Estimates from a network trained on simulations for real and hypothetical materials (not first-principles results):

Compound  Functional  Remark  Gate electrode EWF [eV]
Mo₃Ta/SiO₂ stack  ML-r2SCAN  a learned potential made the glass; this method failed a lab check  3.99
crystalline Mo₃YN₄/Al₂O₃ stack, interfacial oxygen 4.5 nm⁻²  ML-r2SCAN  a learned potential made the glass; this method failed a lab check  4.94